ML-r2SCAN+rVV10 predicts that SrTi2AlCo2B2 [R-3] has a plasmonic quality −ε1/ε2 at 633 nm of 0.0.
ML-r2SCAN meta-GGA gives lanthanum gold nitride (La4Au2N) [Cmce] a plasmonic quality −ε1/ε2 at 633 nm of 0.3.
ML-r2SCAN meta-GGA gives Pt6SiP [P-6m2] a plasmonic quality −ε1/ε2 at 633 nm of 0.0.
ML-r2SCAN meta-GGA gives Mg3Ag12Sb [P4/mmm] a plasmonic quality −ε1/ε2 at 633 nm of 2.0.
ML-r2SCAN meta-GGA predicts that intermetallic Mg6GaAl5 [Cmmm] has a plasmonic quality −ε1/ε2 at 633 nm of 0.6.
ML-r2SCAN meta-GGA predicts that Ba2Pt2Fe3 [C2/m] has a plasmonic quality −ε1/ε2 at 633 nm of 0.1.
ML-r2SCAN meta-GGA gives F3AuGa2 [P4/mmm] a plasmonic quality −ε1/ε2 at 633 nm of 1.3.
ML-r2SCAN meta-GGA predicts that intermetallic Mg15Al10Zn6In4 [I4mm] has a plasmonic quality −ε1/ε2 at 633 nm of 1.1.
ML-r2SCAN meta-GGA predicts that Ir6Si2S [P-62m] has a plasmonic quality −ε1/ε2 at 633 nm of 0.0.
ML-r2SCAN meta-GGA predicts that intermetallic Pd7Ti3 [C2/m] has a plasmonic quality −ε1/ε2 at 633 nm of 0.0.
ML-r2SCAN meta-GGA predicts that CaAlNi4IrPd3 [I4/mmm] has a plasmonic quality −ε1/ε2 at 633 nm of 0.3.
ML-r2SCAN meta-GGA gives CaYMgBeGa3 [P312] a plasmonic quality −ε1/ε2 at 633 nm of 0.1.
ML-r2SCAN meta-GGA predicts that Mg22Ta7Ag6Pd16 [I-4] has a plasmonic quality −ε1/ε2 at 633 nm of 0.4.
ML-r2SCAN meta-GGA predicts that nickel gallium germanide (Ni6GaGe) [P-6m2] has a plasmonic quality −ε1/ε2 at 633 nm of 0.5.
ML-r2SCAN meta-GGA predicts that strontium rhodium indium silicide (SrRh2InSi) [P4/nmm] has a plasmonic quality −ε1/ε2 at 633 nm of 0.4.
ML-r2SCAN meta-GGA gives intermetallic Ir2Au3 [C2/m] a plasmonic quality −ε1/ε2 at 633 nm of 0.5.
ML-r2SCAN meta-GGA gives intermetallic La2Pd4Cu3 [Cmce] a plasmonic quality −ε1/ε2 at 633 nm of 0.0.
ML-r2SCAN meta-GGA gives Sb6NbPt [P-31c] a plasmonic quality −ε1/ε2 at 633 nm of 0.0.
ML-r2SCAN meta-GGA gives intermetallic Ca4AgGa3 [Pmm2] a plasmonic quality −ε1/ε2 at 633 nm of 0.6.
ML-r2SCAN meta-GGA gives Ca2ScMn2Si3Ir2 [Fdd2] a plasmonic quality −ε1/ε2 at 633 nm of 0.0.
ML-r2SCAN meta-GGA gives H4PtRh4O [Immm] a plasmonic quality −ε1/ε2 at 633 nm of 0.4.
ML-r2SCAN meta-GGA predicts that intermetallic ScZr2Au [P4/mmm] has a plasmonic quality −ε1/ε2 at 633 nm of 0.4.
ML-r2SCAN meta-GGA predicts that LiHgAsPb4 [P-3m1] has a plasmonic quality −ε1/ε2 at 633 nm of 0.3.
ML-r2SCAN meta-GGA predicts that nickel silver germanide (Ni3Ag4Ge2) [R3m] has a plasmonic quality −ε1/ε2 at 633 nm of 0.5.